crystal	symmetry	theory	result
orthorhombic Br1 F2 H2 I1 Sc2	Pnnn	ML-r2SCAN+rVV10	effective mass of holes 0.87 m0
orthorhombic Nd2 O4 Pt1	Cmce	ML-r²SCAN	effective mass of holes 1.55 m0
triclinic H29 I2 Na5 O24	P-1	ML-r2SCAN+rVV10	effective mass of holes 31.5 m0
monoclinic In2 Pb2 Se5	C2/m	ML-r2SCAN+rVV10	effective mass of holes 0.55 m0
triclinic Na₂Cr₂Si₄C₁₁·2H₂O	P-1	ML-r²SCAN	effective mass of holes 6.1 m0
orthorhombic Nb1 O6 Rb1 Se1	Imma	ML-r²SCAN	effective mass of holes 2.42 m0
monoclinic ordered Na₀.₅Li₀.₅SnF₃	C2/c	ML-r²SCAN	effective mass of holes 2.99 m0
tetragonal Bi2 Nb2 O9 Ra1	I4/mmm	ML-r²SCAN	effective mass of holes 2.36 m0
PbW5S11	C2/c	ML-r²SCAN	effective mass of holes 1.07 m0
triclinic Bi3 Ca1 O20 Sc3 V4	P-1	ML-r2SCAN+rVV10, averaged at 300 K	average hole effective mass 4.9 m0
tetragonal As1 Cl1 Se2 Sr4	I4/mmm	ML-r2SCAN+rVV10	effective mass of holes 0.61 m0
triclinic Fe1 Ge1 O6 Sm2	P-1	ML-r2SCAN+U	effective mass of holes 12.6 m0